Estimates for ideal, clean interfaces

hexagonal ZrNi$_3$(10$\bar{1}$0)/cubic MgPd(111) interface
functional: ML-r2SCAN+rVV10
work of separation: 3.2 J/m²

monoclinic aluminum niobate (001)/rhombohedral LiRhO$_2$(10$\bar{1}$4) interface
functional: ML-r2SCAN+rVV10
work of separation: 1.59 J/m²

monoclinic Hf$_2$Te(001)/cubic YMg(100) interface
functional: ML-r2SCAN+rVV10
work of separation: 1.66 J/m²

cubic magnesium sulfide (100)/orthorhombic MgTe$_2$O$_5$(001) interface
functional: ML-r2SCAN+rVV10
work of separation: 0.25 J/m²

Pnma CuSbS2(001) on Fm-3m NaBr(100)
functional: ML-r2SCAN+rVV10
work of separation: 0.25 J/m²

Pm-3m SrHg(110) on Pm-3m LaSn3(110)
functional: ML-r2SCAN+rVV10
work of separation: 1.39 J/m²

hexagonal titanium(0001)/monoclinic hafnium oxide (10$\bar{1}$) interface
functional: ML-r2SCAN+rVV10
remark: this method failed a lab check: work of separation
work of separation: 2.44 J/m²

orthorhombic platinum digermanide (110)/tetragonal bismuth oxyselenide (101) interface
functional: ML-r2SCAN+rVV10
remark: this method failed a lab check: work of separation
work of separation: 0.53 J/m²

P-3m1 Sc2C(0001) on Pm-3m LaSn3(100)
functional: ML-r2SCAN+rVV10
work of separation: 2.55 J/m²

monoclinic hafnium triselenide (001)/cubic sodium chloride (100) interface
functional: ML-r2SCAN+rVV10
work of separation: 0.22 J/m²

I222 Ag2BaSnSe4(010) on R-3m RbLuSe2(0001)
functional: ML-r2SCAN+rVV10
work of separation: 0.33 J/m²

α-W(110)/CsCl-type NdHg(111) interface
functional: ML-r2SCAN+rVV10
work of separation: 3.08 J/m²

Be(0001) on RuB2(110) (ruthenium diboride structure)
functional: ML-r2SCAN+rVV10
remark: this method has passed no lab check, and failed one on pairs that react
work of separation: 3.89 J/m²

tetragonal Zr$_3$Te(100)/half-Heusler VFeSb(100) interface
functional: ML-r2SCAN+rVV10
remark: this method failed a lab check: work of separation
work of separation: 3.05 J/m²

Fm-3m Co2FeAl(111) on Pnma LaInO3(001)
functional: ML-r2SCAN+rVV10
remark: this method failed a lab check: work of separation
work of separation: 2.21 J/m²

platinum(111) on top of N-terminated molybdenum mononitride (11$\bar{2}$0) (δ-MoN type)
functional: ML-r2SCAN+rVV10
remark: this method has passed no lab check, and failed one on pairs that react
work of separation: 1.94 J/m²

P4mm PbTiO3(100) on I4/mmm Dy2O2Te(103)
functional: ML-r2SCAN+rVV10
work of separation: 1.67 J/m²

palladium(001) on top of strontium stannate (001) (orthorhombic perovskite type)
functional: ML-r2SCAN+rVV10
remark: this method failed a lab check: a work of adhesion's change between two substrates
work of separation: 1.76 J/m²

rhombohedral HgIn(01$\bar{1}$2)/orthorhombic titanium monosilicide (110) interface
functional: ML-r2SCAN+rVV10
work of separation: 1.57 J/m²

hexagonal lanthanum(0001)/tetragonal HgCdTe$_2$(112) [zincblende (110)] interface
functional: ML-r2SCAN+rVV10
remark: this method failed a lab check: work of separation
work of separation: 1.92 J/m²

Pm-3m CoAl(110) on P63mc InN(11-20)
functional: ML-r2SCAN+rVV10
remark: this method failed a lab check: work of separation
work of separation: 2.27 J/m²

tetragonal copper aluminum diselenide (101)/tetragonal bismuth oxyselenide (101) interface
functional: ML-r2SCAN+rVV10
work of separation: 0.59 J/m²

antifluorite diiridium phosphide (110)/fcc copper(100) interface
functional: ML-r2SCAN+rVV10
work of separation: 3.27 J/m²

Pm-3m LiTl(100) on Fm-3m RbBr(100)
functional: ML-r2SCAN+rVV10
remark: this method failed a lab check: work of separation
work of separation: 0.31 J/m²